Approximate values from a learned model.

1. BaYPt$_{10}$ (space group No. 47): ML-DFT-r2SCAN least unscreened plasma energy over polarisations 4.2 eV
2. C-type Dy$_2$O$_3$(110) covered by cubic KZnF$_3$(110): ML-r²SCAN+rVV10 shortest distance across 2.0 Å
3. Mn$_5$Si$_2$Bi (space group No. 139): ML-DFT-r2SCAN largest atomic moment 3.6 μB
4. La$_3$HfZrZn$_3$Ga$_4$ (space group No. 189): ML-DFT-r2SCAN bulk over shear modulus 1.9
5. Cs3La2I9 (space group P63/mmc): ML-r²SCAN+rVV10 hole mass (in the ab plane) 1.5 m_e
6. Ca$_2$Al$_2$O$_5$ (space group No. 69): ML-DFT-r2SCAN isochoric specific heat at 298 K 0.77 J/(g K)
7. BaTl$_2$Po$_2$ (space group No. 166): ML-r²SCAN shifted to the HSE06 gap + SOC refractive index at 589 nm (along c) 4.2
8. cubic SnF$_3$(100) covered by monoclinic TiS$_3$(001): ML-r²SCAN+rVV10 shortest distance across 3.1 Å
9. TaNb$_5$Ir$_2$ (space group No. 115): ML-DFT-r2SCAN elastic constant (C13) 124 GPa
10. Co6 Fe1 Mn2 N1 Si5 Y1 (space group C2): ML-DFT-r2SCAN mean sound speed 4.4 km/s
11. rhombohedral CdCN$_2$(01$\bar{1}$2) covered by β-Li$_3$Sb(110), fit 2: ML-r²SCAN+rVV10 interface dipole 0.7 eV
12. SnPtSi (space group No. 129): ML-DFT-r2SCAN states at Fermi level 0.34 per eV per atom
13. melt-quenched amorphous Zn/Mg-doped In$_2$O$_3$ (12 cation % Zn and 9 cation % Mg): ML-r²SCAN+rVV10 (remark: a learned potential made the glass) mean bond length 2.13 Å
14. Ra$_5$Bi$_3$F (space group No. 140): ML-r²SCAN+rVV10 electron mass (in the ab plane) 0.18 m_e
15. Nb3FeB7 (space group Cmcm): ML-DFT-r2SCAN lowest plasma frequency 3.0 eV
16. MgZn2In2 (space group I4/mmm): ML-DFT-r2SCAN Debye temperature 224 K